A Cu interstitial in Cu3 Nb7 O19 (Fddd, orthorhombic) was studied in ML-HSE06 (remark: further charges may be stable), where its (1+/0) donor level above the valence band equals 1.7 eV.
Within ML-HSE06, an O interstitial in gallium vanadate (P3121, trigonal) (remark: further charges may be stable) is found to have a (1+/0) donor level above the valence band of 1.6 eV.
Within ML-r2SCAN+rVV10 with HSE06 band edges, Br substituting for Se in Sc2 Se5 Si1 (P63/mmc, hexagonal) (remark: further charges may be stable) is found to have a (1+/0) donor level above the valence band of 1.3 eV.
H at an interstitial site in gallium oxide (R-3c, rhombohedral) was studied in ML-HSE06 (remark: further charges may be stable), where its (1+/0) donor level above the valence band equals 4.6 eV.
Sb substituting for Sn in O12 P4 Sn1 (P-1, triclinic) was studied in ML-r2SCAN+rVV10 with HSE06 band edges (remark: further charges may be stable), where its (1+/0) donor level above the valence band equals 3.6 eV.
Within ML-HSE06, F substituting for Se in Cu2 Ge1 Se4 Si1 (Pmn21, orthorhombic) (remark: further charges may be stable) is found to have a (1+/0) donor level above the valence band of 0.9 eV.
N on O's site in InVO4 (Cmcm) was studied in ML-HSE06 (remark: further charges may be stable), where its (1+/0) donor level above the valence band equals 0.9 eV.
Within ML-r2SCAN with HSE06 band edges, In on Cd's site in CdMg2Se3 (Fdd2) (remark: further charges may be stable) is found to have a (1+/0) donor level above the valence band of 2.7 eV.
Within ML-DD-RSH-CAM, W substituting for Sb in cubic aluminum antimonide (remark: further charges may be stable) is found to have a (1+/0) donor level above the valence band of 0.3 eV.
Nd substituting for Pd in Li2 O2 Pd1 (Immm, orthorhombic) was studied in ML-r2SCAN with HSE06 band edges (remark: further charges may be stable; 4f levels left out), where its (1+/0) donor level above the valence band equals 2.2 eV.
C on N's site in In3BN4 (Cm) was studied in ML-r2SCAN with HSE06 band edges (remark: further charges may be stable), where its (1+/0) donor level above the valence band equals 0.6 eV.
Within ML-r2SCAN with HSE06 band edges, Tm on Mg's site in MgZn3Se4 (P-43m) (remark: further charges may be stable; 4f levels left out) is found to have a (1+/0) donor level above the valence band of 2.6 eV.
An Er interstitial in Cd1 Er16 O4 Se28 Zn7 (R3m, rhombohedral) was studied in ML-DD-RSH-CAM (remark: further charges may be stable; 4f levels left out), where its (1+/0) donor level above the valence band equals 2.7 eV.
Within ML-r2SCAN with HSE06 band edges, Fe on Be's site in Be4ZrN4 (Cmcm) (remark: further charges may be stable) is found to have a (1+/0) donor level above the valence band of 1.7 eV.
Within ML-r2SCAN with HSE06 band edges, a Ge vacancy defect in Al2 Ge1 Mg1 N4 (I-42m, tetragonal) (remark: further charges may be stable) is found to have a (1+/0) donor level above the valence band of 2.2 eV.
Within ML-HSE06, an I vacancy defect in C14H8I2N4 (P21/c, monoclinic) (remark: further charges may be stable) is found to have a (1+/0) donor level above the valence band of 1.1 eV.
Interstitial H in ZrNbWN5 (C2/m) was studied in ML-HSE06 (remark: further charges may be stable), where its (1+/0) donor level above the valence band equals 2.2 eV.
Within ML-DD-RSH-CAM, La on Hg's site in MgHg3Se4 (P-43m) (remark: further charges may be stable) is found to have a (1+/0) donor level above the valence band of 1.1 eV.
Within ML-r2SCAN with HSE06 band edges, an O vacancy defect in B2 Ba1 Mo4 O16 (I-42m, tetragonal) (remark: further charges may be stable) is found to have a (1+/0) donor level above the valence band of 3.3 eV.
O at an interstitial site in silicon nitride (P63/m, hexagonal) was studied in ML-HSE06 (remark: further charges may be stable), where its (1+/0) donor level above the valence band equals 0.3 eV.
S substituting for F in Al2 Ba3 F12 (Pnnm, orthorhombic) was studied in ML-r2SCAN with HSE06 band edges (remark: further charges may be stable), where its (1+/0) donor level above the valence band equals 3.6 eV.
Within ML-HSE06, H at an interstitial site in vanadium pentoxide (Pmmn, orthorhombic) (remark: further charges may be stable) is found to have a (1+/0) donor level above the valence band of 2.5 eV.
A Li interstitial in As4 Ga1 Li1 Si2 (I-4, tetragonal) was studied in ML-HSE06 (remark: further charges may be stable), where its (1+/0) donor level above the valence band equals 1.7 eV.
A Si-on-Sc antisite defect in La1 O5 Sc1 Si1 (P-1, triclinic) was studied in ML-DD-RSH-CAM (remark: further charges may be stable), where its (1+/0) donor level above the valence band equals 6.2 eV.
Pm substituting for Zn in Se1 Te1 Zn2 (P3m1, trigonal) was studied in ML-r2SCAN+rVV10 with HSE06 band edges (remark: further charges may be stable; 4f levels left out), where its (1+/0) donor level above the valence band equals 1.4 eV.
Mg substituting for Cu in Cu2 Rb1 S4 V1 (Ama2, orthorhombic) was studied in ML-r2SCAN with HSE06 band edges (remark: further charges may be stable), where its (1+/0) donor level above the valence band equals 1.0 eV.
Al substituting for Zn in zinc silicate (Pnma, orthorhombic) was studied in ML-r2SCAN with HSE06 band edges (remark: further charges may be stable), where its (1+/0) donor level above the valence band equals 4.6 eV.
Within ML-HSE06, Mg substituting for Sc in Sc2 Se2 Te1 (Immm, orthorhombic) (remark: further charges may be stable) is found to have a (1+/0) donor level above the valence band of 0.0 eV.
Within ML-r2SCAN with HSE06 band edges, a N vacancy defect in Al1 Ga1 N4 Si1 Zn1 (C2/m, monoclinic) (remark: further charges may be stable) is found to have a (1+/0) donor level above the valence band of 3.4 eV.
Within ML-HSE06, F substituting for O in aluminum titanate (Cmcm, orthorhombic) (remark: further charges may be stable) is found to have a (1+/0) donor level above the valence band of 3.8 eV.
Within ML-HSE06, S on P's site in NbRuP (F-43m) (remark: further charges may be stable) is found to have a (1+/0) donor level above the valence band of 1.1 eV.